Approximate values: calculated results with some random noise added.

Note that the approximate r2SCAN conduction band offset ΔEc (positive if lower in GaAs) for the interface of Al0.25Ga0.75As on GaAs(001) is about 0.15 eV.
If approximate r2SCAN+rVV10 with HSE06 band edges is used for P63mc Ru7B3(0001) on P-3m1 Ge2Sb2Te5(0001) (remark: this method failed a lab check: a barrier's change between two metals on one substrate), the resulting Ec − EF at the interface is 0.09 eV.
The E_bind (neutral defects, positive means attraction) obtained with approximate HSE06 for a nearest-neighbor N_O–As_Ge pair in rutile germanium oxide (P42/mnm) is 1.7 eV.
With exchange and correlation described by approximate r2SCAN (VASP, relaxed), the segregation energy E_seg from the bulk for the In-on-Ge substitutional defect with 1 Ti and 4 Ge neighbours in the amorphous Ti0.33(Si,Ge)0.67 overlayer on Si0.5Ge0.5 (contact sample 2, site 1) is about -1.23 eV.
For a (21-30) Ru GB with O solute in interstitial void 1, the grain boundary segregation energy per defect at the approximate r2SCAN (Ansatz, on a learned potential's structure, mesh ang: 48) level of theory is about -2.00 eV.
We consider a nearest-neighbor Sc_Mg–N_O pair in rock-salt magnesia, for which the approximate HSE06 E_bind (neutral defects, positive means attraction) is 4.71 eV.
With exchange and correlation described by approximate r2SCAN, the migration barrier within the (0 0 1) plane for vanadium migration by the interstitial mechanism in ZnO (P63mc, wurtzite, charge +2, unpaired electrons: 3) (remark: In r2SCAN a form with the displaced host atom further from the guest, or the host further rearranged, lies up to 0.2 eV below the lowest compact form; At the lowest form or the saddle a carrier is only weakly bound, and spreads over much of the supercell) is 0.59 eV.
The short answer is that the approximate r2SCAN with HSE06 band edges EF − Ev at the interface for Au2Ga on BeTe(001) (remark: this method failed its lab check) is about 0.6 eV.
This section concerns a nearest-neighbor Mo_W–C_S pair in 2H-tungsten disulphide, whose Ec − ε(0/1−) in approximate HSE06 is 0.91 eV.
Within approximate r2SCAN, the E_seg at the most stable site for Ti in Ir at 450 K comes to -0.6 eV.
Next is Pb replacing Ge or Si at the interface between Si0.5Ge0.5 and the Si(001) substrate (1.69×10¹⁴ per cm²) (remark: the alloy is an ordered stand-in), where approximate HSE06 puts the ΔE_seg (bulk Si → interface) at about -0.1 eV.
Based on approximate r2SCAN+rVV10 with HSE06 band edges, the conduction band offset ΔEc (positive if lower in MgTa2O6) for P42/mnm MgTa2O6(100) with a F-43m BP(110) overlayer is estimated at 1.52 eV.
In approximate r2SCAN, the E_seg at the most stable site associated with Pd solute in Ir at 500 K is -0.69 eV.
The value we adopt for the approximate HSE06 3D migration energy barrier Em of Ge_i migration in carborundum (SiC) (F-43m, 3C, neutral) is about 2.38 eV.
In approximate r2SCAN, the relative energy of the most stable configuration found at 3.85 Å separation (q = 0, closest pair set to zero) associated with a nearest-neighbor Sb_Si–Al_Si pair in diamond cubic elemental silicon is 0.3 eV.
Approximate r2SCAN (Ansatz, on a learned potential's structure, mesh ang: 32) puts the grain boundary segregation energy per defect for Mo Σ3(111) with S_i at GB site 2 at -2.44 eV.
Result for a (10-13) grain boundary in ruthenium doped substitutionally with sulfur at the site of large local atomic volume, approximate r2SCAN (Ansatz, relaxing) level, grain boundary segregation energy per defect: -0.82 eV.
